Machine-learning estimates, not calculations

Compound, Theory, Remark, Ideal work of separation [J m-2]
Ge₄As₂Te₇ (0001)/XeF₂ (101), ML-predicted r²SCAN+rVV10, -, 0.22
YAg (111)/CoSi₂ (111), ML-predicted r²SCAN+rVV10, -, 2.79
Pt₃Si (10-1)/PaAs₂ (001), ML-predicted r²SCAN+rVV10, -, 2.11
Fm-3m KH(100) on P-4m2 AlGaAs2(100) [zincblende (110)], ML-predicted r²SCAN+rVV10, -, 0.44
Cr₃C₂ (101)/SrWO₄ (101), ML-predicted r²SCAN+rVV10, this method failed a lab check: work of separation, 0.95
Fm-3m Ag(100) on Pm-3m KTaO3(100), ML-predicted r²SCAN+rVV10, this method failed a lab check: work of separation, 0.45
Zr₃Te (110)/Y₂BiO₂ (001), ML-predicted r²SCAN+rVV10, -, 3.22
Pa-3 PdSb2(110) on Fm-3m CsH(110), ML-predicted r²SCAN+rVV10, this method failed a lab check: work of separation, 1.02
R-3 Pd20Te7(01-12) on C2/m HgCdO2(11-1), ML-predicted r²SCAN+rVV10, this method failed a lab check: work of separation, 0.98
Cu(111) on Pd2Si(11−21) (Fe2P structure), ML-predicted r²SCAN+rVV10, "this method has passed no lab check, and failed one on pairs that react", 2.85
Ta₂O₅ (100)/Sb₂Te₂Se (0001), ML-predicted r²SCAN+rVV10, -, 0.3
Im-3m Na(100) on P63mc CdSe(10-10), ML-predicted r²SCAN+rVV10, this method failed a lab check: work of separation, 0.93
Fm-3m Cu(100) on Im-3m Ta(111), ML-predicted r²SCAN+rVV10, -, 3.7
Nb₃Pt (100)/ZrN (100), ML-predicted r²SCAN+rVV10, -, 3.07
Ta (111)/Mg₃Sb₂ (10-11), ML-predicted r²SCAN+rVV10, this method failed a lab check: work of separation, 2.24
Cu (111)/BaO-terminated BaTiO₃ (001) (cubic perovskite type), ML-predicted r²SCAN+rVV10, this method failed a lab check: a work of adhesion's change between two substrates, 0.71